Estimated by a model fitted to DFT

Q: What does ML-predicted r²SCAN+rVV10 give for Cmcm ZrSi(001) on Pnnm FeAs2(010) (remark: this method failed a lab check: work of separation)?
A: The work of separation is 1.89 J/m².

Task: estimate the ML-predicted r²SCAN+rVV10 result for Fm-3m Fe3Si (110) on top of F-43m SiGe (110) (remark: this method failed a lab check: work of separation).
Answer: work of separation 2.74 J/m²

Q: What does ML-predicted r²SCAN+rVV10 give for P4/nmm BaZrN2 (001) on top of F-43m LiAlSi (100)?
A: The work of separation is 2.09 J/m².

Task: estimate the ML-predicted r²SCAN+rVV10 result for Cmc21 MoP2(111) on Im-3m Li(110).
Answer: work of separation 2.12 J/m²

Q: What does ML-predicted r²SCAN+rVV10 give for F-43m InP (111)B on top of P-3m1 CaCd2Sb2 (0001)?
A: The work of separation is 1.05 J/m².

Task: estimate the ML-predicted r²SCAN+rVV10 result for I4/m Nb5Se4 (100) on top of Fm-3m SrF2 (110) (remark: this method failed a lab check: work of separation).
Answer: work of separation 0.31 J/m²

Q: What does ML-predicted r²SCAN+rVV10 give for Pm-3m VRh3(110) on F-43m ZrCoBi(110) (remark: this method failed a lab check: work of separation)?
A: The work of separation is 3.32 J/m².

Q: What does ML-predicted r²SCAN+rVV10 give for I-42m V3S (110) on top of R-3m AgInO2 (01-12) (remark: this method failed a lab check: work of separation)?
A: The work of separation is 2.12 J/m².

Q: What does ML-predicted r²SCAN+rVV10 give for I4/mmm NbGa3 (112) on top of Im-3m Fe (110)?
A: The work of separation is 3.77 J/m².

Task: estimate the ML-predicted r²SCAN+rVV10 result for P-3m1 PdTe2 (0001) on top of Cmcm YSi (001).
Answer: work of separation 1.38 J/m²

Q: What does ML-predicted r²SCAN+rVV10 give for Fm-3m CoSi2(110) on R-3c Ga2O3(01-12) (remark: this method failed a lab check: work of separation)?
A: The work of separation is 1.83 J/m².

Task: estimate the ML-predicted r²SCAN+rVV10 result for P42/mnm RuO2 (101) on top of P6322 Ni3N (0001).
Answer: work of separation 2.86 J/m²